{"compound": "YbCuV2O8", "space_group": "P2/c", "system": "T = 300 K", "method": "ML-r2SCAN meta-GGA", "median lifetime of heat-carrying phonons [ps]": 4.3}
{"compound": "BaLi4Zn2Br3F7", "space_group": "C2/m", "system": "at 300 K", "method": "ML-r2SCAN meta-GGA", "median lifetime of heat-carrying phonons [ps]": 4.01}
{"compound": "LiPbP3O9", "space_group": "P-1", "system": "at 300 K", "method": "ML-r2SCAN meta-GGA", "median lifetime of heat-carrying phonons [ps]": 3.14}
{"compound": "NbO2F (niobium dioxyfluoride)", "space_group": "C2/c", "system": "T = 300 K", "method": "ML-r2SCAN meta-GGA", "median lifetime of heat-carrying phonons [ps]": 1.47}
{"compound": "Ca2PdSnSi2O10", "space_group": "P-1", "system": "at 300 K", "method": "ML-r2SCAN meta-GGA", "median lifetime of heat-carrying phonons [ps]": 2.91}
{"compound": "Cu2ZnSiS4", "space_group": "Pmn21", "system": "at 300 K", "method": "ML-r2SCAN meta-GGA", "median lifetime of heat-carrying phonons [ps]": 57}
{"compound": "Mg(SeH)F", "space_group": "Pnma", "system": "T = 300 K", "method": "ML-r2SCAN meta-GGA", "median lifetime of heat-carrying phonons [ps]": 7.2}
{"compound": "Rb4LaYPu2Te8", "space_group": "P21", "system": "at 300 K", "method": "ML-r2SCAN meta-GGA", "median lifetime of heat-carrying phonons [ps]": 12.8}
{"compound": "RuV4O12", "space_group": "C2", "system": "T = 300 K", "method": "ML-r2SCAN meta-GGA", "median lifetime of heat-carrying phonons [ps]": 1.91}
{"compound": "YTaO4", "space_group": "P21/c", "system": "at 300 K", "method": "ML-r2SCAN meta-GGA", "median lifetime of heat-carrying phonons [ps]": 4.3}
{"compound": "Ba2MnAsO", "space_group": "P21/m", "system": "T = 300 K", "method": "ML-r2SCAN+rVV10", "median lifetime of heat-carrying phonons [ps]": 13.2}
{"compound": "MnHf7Zr8O32", "space_group": "Fmm2", "system": "at 300 K", "method": "ML-r2SCAN meta-GGA", "median lifetime of heat-carrying phonons [ps]": 2.32}